Estimates, from a fitted model

Each compound, then its ML-estimated band-gap energy [electron volts]
Cd3S9Ta2: 1.81
AgAl0.94Ga0.06Te2: 2.15
Sr0.97Ca0.03Ta2Bi2O9: 4.11
HoFe0.59In0.41O3: 2.18
Cu2.06Zn1.02Ge0.57Si0.369Sn0.041Se4: 1.52
Rh1.98Ga0.02WO6: 1.16
Eu0.9Ni0.1O: 1.12
CsRbP1.7Ta0.3Se8: 2.02
Sr2Cr0.9Fe0.1O4: 0.88
As2KS6Yb: 1.67
Sr0.2Zn0.8O (P63mc, No. 186): 3.40
MgZn2CdS4: 3.43
NaMgAs0.9P0.1: 1.32
BaCe3Rb4Se9: 2.05
BNa3O8V2: 3.26
Ga0.98In0.02Sb (F-43m, No. 216): 0.67